Approximate values: calculated results with some random noise added.

We consider interstitial Li at the GaAs/Ge(110) interface (2D concentration of 1.46×10¹⁴ atoms per cm²), for which the approximate HSE06 segregation energy from bulk GaAs is -0.11 eV.
We consider the rhombohedral In₅Cl₉ (101̄1)/tetragonal Sr₃SiO₅ (101) heterojunction, for which the approximate r2SCAN+rVV10 with HSE06 band edges CBO (In₅Cl₉ − Sr₃SiO₅) is -2.2 eV.
Result for Tm on top of GaP (100) (remark: this method failed a lab check: a barrier's change between two contacts on one III–V crystal; this method failed a lab check: a barrier's change between two nitrides or other such compounds on Si or Ge; 4f levels left out), approximate r2SCAN with HSE06 band edges level, electron injection barrier: 1.00 eV.
Here the E_bind (energy released on pairing) for neutral defects for Be on Ga's site next to S on O's site in β-Ga2O3 (C2/m) is given by approximate HSE06 as 1.25 eV.
Modelling C substituting for O complexed with F at an interstitial site in cubic In₂O₃ (remark: C_O–F_i(+3) can rearrange into a lower defect; C_O–F_i(+3) may not be converged; C_O–F_i(+2) can rearrange into a lower defect) with approximate HSE06, one finds that the (3+/2+) defect level below the bottom of the conduction band is 0.1 eV.
Approximate r2SCAN+rVV10 with HSE06 band edges | P42/nmc ZrO2(100) on Cm ScAl3N4(010) [wurtzite (11-20)] | VBO (ZrO₂ − ScAl₃N₄) | -1.4 eV
Density functional theory with approximate HSE06 puts the metastable (2−/3−) defect level above the top of the valence band for Na substituting for Cd complexed with a Cd vacancy defect in zinc blende CdTe at about 0.7 eV.
Based on approximate r2SCAN+rVV10 with HSE06 band edges, the CBO (RbH − LaCuO₂) for Fm-3m RbH(100) on R-3m LaCuO2(01-12) is estimated at 0.2 eV.
Question: For AgNbO3/KNbO3 on KNbO3(001) (remark: this method failed a lab check: barrier for electrons), what is the CBO (KNbO₃ − AgNbO₃) in approximate dielectric-dependent hybrid + SOC? Answer: about -0.05 eV.
Next is C migration by the vacancy mechanism in MgO (Fm-3m, rock-salt, on O's site, paired with a vacancy of O, charge 0, unpaired electrons: 2) (remark: If the spin changes on the way, to 0 unpaired electrons, the barrier in r2SCAN could be as low as 3.45 eV; If the spin changes on the way, to 0 unpaired electrons, the barrier in HSE06 could be as low as 3.22 eV), where approximate r²SCAN puts the migration energy (Em) for three-dimensional transport at about 3.6 eV.
Density functional theory with approximate HSE06 puts the CBO (AlN − GaN) for the interface of AlN on GaN(0001) at about 1.5 eV.
Approximate r²SCAN | migration of the Ta_Ir–v_Ir pair in cubic Ir (Fm3̄m, fcc) | dopant–vacancy binding energy (positive for a bound pair) | about -0.19 eV
At the approximate r2SCAN+rVV10 with HSE06 band edges level, the VBO (MoTe₂ − ZrSe₂) for monolayer ZrSe₂ stacked on monolayer MoTe₂ (remark: this method failed a lab check: barrier for holes) is about 0.63 eV.
